an ML model of a dielectric-dependent hybrid + spin-orbit coupling predicts that β-AlGaO3/β-AlIn0.5Ga0.5O3 on β-Ga2O3(001) (remark: this method failed a lab check) has a conduction band discontinuity ΔE_c (positive if higher in β-AlIn₀.₅Ga₀.₅O₃) of -0.75 eV.
ML-DFT-r2SCAN gives NiIrP in P4/nmm a shear modulus μ of 82 GPa.